This document contains no calculations or measurements, only machine-learned estimates of what each named method would give. Some random noise has been added.

The ML-predicted HSE06 result for the neutral complex binding energy of the Nb interstitial paired with P occupying one Se site at nearest-neighbour distance in bulk 2H-WSe2 is 2.2 eV.
With the ML-predicted r2SCAN functional, the segregation energy for interstitial Pt placed at the PtGe2-on-Ge(111) interface (remark: an idealized interface) works out to -1.79 eV.
Using ML-predicted r2SCAN+rVV10, we find that the relaxed separation work for the Ba(110)/TaN-ended Ta2N(10-11) (ε-Fe2N structure) stack with 3/4 ML of B between the layers (remark: this method has passed no lab check, and failed one on pairs that react) is 1.90 J/m².
Within the ML-predicted r2SCAN approximation, the segregation energy per dopant atom for the Fe interstitial at the interface of Si(110) with an overlayer of Ca5Ge3 (remark: an idealized interface) takes the value about -1.67 eV.
